Machine-learning estimates for real and hypothetical materials (not calculations).

At the ML-r2SCAN+rVV10 level, WSi2N4 monolayer/1T-TaSe2 shows a work of adhesion W_adh for rigid separation of 0.31 J/m2.
According to ML-r2SCAN with HSE06 band edges, Cl on O's site in MgPt3O6 (Cmmm) (remark: further charges may be stable) has an E(0/+1) - E_VBM of 0.89 eV.